# Surrogate-model predictions for materials that may not exist

| Formula | Method | Density [g/cm³] |
|---|---|---|
| amorphous 55.4MgO-31.6SiO2-13Al2O3 (mol%) | an ML model of a learned potential | 2.7 |
| a-Ge23Si21As17Te39 | an ML model of a learned potential | 4.7 |
| amorphous Si69Sc25Al6 oxynitride with 18% N | an ML model of a learned potential | 2.7 |
| amorphous La40Al28Ta22Si10 oxide | an ML model of a learned potential | 5.7 |